Rough figures, taken from calculations and perturbed at random.

For Sn(100)/single-layer PtTe2, we find the approximate r²SCAN+rVV10 unrelaxed separation energy per unit area to be 0.74 J m⁻².
Checked the approximate r2SCAN unrelaxed interfacial separation energy per unit area for largely disordered AlY on amorphous ZrO2 with 2 O/nm² between them (remark: a learned potential made the glass) and got 3.34 J m⁻².
[approximate r²SCAN+rVV10] The unrelaxed separation energy per unit area for Ta(110)/single-layer GaTe (remark: the sheet didn't stay whole) is 1.4 J m⁻².
With approximate r²SCAN+rVV10, the unrelaxed separation energy per unit area for CoSi2(111)/single-layer TiS3 is about 0.31 J m⁻².
Approximate r²SCAN+rVV10 | TiN(100)/single-layer BiOI | unrelaxed separation energy per unit area | 0.3 J m⁻²
At the approximate r2SCAN level, the unrelaxed interfacial separation energy per unit area for the interface between W3Co and a-HfO2 (remark: a learned potential made the glass) is 2.84 J m⁻².
In approximate r2SCAN, the unrelaxed interfacial separation energy per unit area associated with largely disordered TlW on amorphous HfO2 with 2 O/nm² between them (remark: a learned potential made the glass) is about 1.91 J m⁻².
The table lists the approximate r²SCAN+rVV10 unrelaxed separation energy per unit area for ZrSiTe/single-layer MoS2 as about 0.28 J m⁻².
Evaluating the unrelaxed interfacial separation energy per unit area for the interface between crystalline Hf3ScN4 and a-Al2O3, with 4.5 interfacial O atoms per nm² (remark: a learned potential made the glass) with approximate r2SCAN gives 4.15 J m⁻².
The approximate r2SCAN functional places the unrelaxed interfacial separation energy per unit area for the interface between Co3Pt and a-SiO2 (remark: a learned potential made the glass) at about 0.7 J m⁻².
